| formula | symmetry | theory | predicted electronic band gap [eV] |
|---|---|---|---|
| cubic YAG | Ia-3d | ML-DFT-r2SCAN | 5.17 |
| LiAuS | P63/mmc | ML-DFT-r2SCAN | 0.26 |
| tetragonal Zr2PO2 | P4/n | ML-DFT-r2SCAN | 0.00 |
| monoclinic Sr3La3MnFe4Sn5 | C2/m | ML-DFT-r2SCAN | 0.00 |
| Y3PdAl5 | P-62m | ML-DFT-r2SCAN | 0.00 |
| orthorhombic Sc11Pt4In9 | Cmmm | ML-DFT-r2SCAN | 0.00 |
| monoclinic ZnCu6SiW2Se11S | C2/c | ML-r2SCAN+rVV10 | 1.01 |
| MgSn3Pd8 | R3m | ML-DFT-r2SCAN | 0.00 |
| rhombohedral Ti8NbMo2Ir7 | R3m | ML-DFT-r2SCAN | 0.00 |
| monoclinic In6GaGe2 | C2/m | ML-DFT-r2SCAN | 0.00 |
| tetragonal ScTiVO4 | P4_122 | ML-r2SCAN+U | 1.17 |
| K4SrAg9Pb6I27 | P-1 | ML-r2SCAN+rVV10 | 2.38 |